Machine-learning estimates for known or invented materials (not calculations).

* film of hexagonal TaSi2(10-10) on tetragonal CuGaSe2(110): ML-r2SCAN+rVV10 with HSE06 band edges (remark: this method failed a lab check) Schottky barrier Φp 0.81 eV
* film of hexagonal NbB2(0001) on orthorhombic AlGaN2(010) [wurtzite (10-10)]: ML-r2SCAN+rVV10 with HSE06 band edges (remark: this method failed a lab check) Schottky barrier Φp 2.68 eV
* film of orthorhombic NiSi(001) on orthorhombic FeAs2(101): ML-r2SCAN+rVV10 with HSE06 band edges (remark: this method failed a lab check) Schottky barrier Φp 0.61 eV
* film of cubic YPt3(100) on tetragonal ZrO2(001): ML-r2SCAN+rVV10 with HSE06 band edges (remark: this method failed a lab check) Schottky barrier Φp 4.33 eV